Output of a DFT surrogate for possibly hypothetical materials (not simulated directly):

## YGaO₃/NaₓAg₁₋ₓSbO₃ (x = 0.5) heterojunction on a (001) SrTiO₃ substrate
an ML model of a dielectric-dependent hybrid + SOC results
remark: this method failed a lab check
hole barrier from the first layer into the second: -0.8 eV

## Rb₂SeTe₂ [P2₁], (102̄) surface
ML-r2SCAN+rVV10 results
surface energy: 0.3 J/m2

## CsO₄PPb [Pnma], neutral O vacancy (VO), at the O-rich extreme
ML-r2SCAN results
defect formation energy: 4.5 eV

## BIn₄Ir₃Mg₂Nb [P4/mmm]
ML-r2SCAN results
energy of formation: -0.3 eV/atom